# ML estimates (not calculations)

We ran ML-r2SCAN with HSE06 band edges on a LaPd3 contact on indium phosphide (110) (remark: this method failed a lab check) and found that its n-type Schottky barrier height is 0.31 eV.
When Ti2Pd on N-terminated diamond(001) is calculated with ML-r2SCAN with HSE06 band edges (remark: this method failed a lab check), the n-type Schottky barrier height is 3.41 eV.
We ran ML-r2SCAN with HSE06 band edges on a NbIr3 contact on 4H-SiC(0001) (remark: this method failed a lab check) and found that its n-type Schottky barrier height is 1.89 eV.
We ran ML-r2SCAN with HSE06 band edges on a TiCo2 contact on SiGe(110) (remark: this method failed a lab check) and found that its n-type Schottky barrier height is 0.59 eV.
When a NbIr contact on gallium nitride (10-10) is calculated with ML-r2SCAN with HSE06 band edges (remark: this method failed a lab check), the n-type Schottky barrier height is 0.85 eV.
We ran ML-r2SCAN with HSE06 band edges on a ScNiGa2 contact on aluminum nitride (000-1) (remark: this method failed a lab check) and found that its n-type Schottky barrier height is 2.01 eV.
When a palladium diantimonide contact on silicon(100), with Cl segregated at the interface is calculated with ML-r2SCAN with HSE06 band edges (remark: this method failed a lab check), the n-type Schottky barrier height is 0.62 eV.
We ran ML-r2SCAN with HSE06 band edges on a LaPd3 contact on gallium nitride (000-1) (remark: this method failed a lab check) and found that its n-type Schottky barrier height is 1.72 eV.